Estimates, from a fitted model

compound | ML-estimated refraction index
Ag12Gd2O12Sr3 2.33
BrH4O4Ru 1.99
CaGa2Nd2O7 2.01
Na0.95Cs0.05F 1.33
AsAuF10Sr 1.42
AuC2N2Na 1.75
Na9In4AsP6 2.92
LiSm0.99Ho0.01Cl4 1.78
EuI3 2.36
KHgS2H4F3 [Pnma] 1.66
Ba4MnO8Ti 2.16
BrCl5F30Sb4 1.47
Be0.0197Zn0.9663Te0.755As0.259 2.94
Cl3KPb 1.85
C3F18InNaRb2 1.31
AsF2N 1.59
Ba4Nd4Zn3SiO15 2.01
O12Se3Tl2Zn2 1.82
Cs3I9W2 2.34
Rb0.4Cs1.6Cr4O13 1.92
Ca3EuF6I3 1.72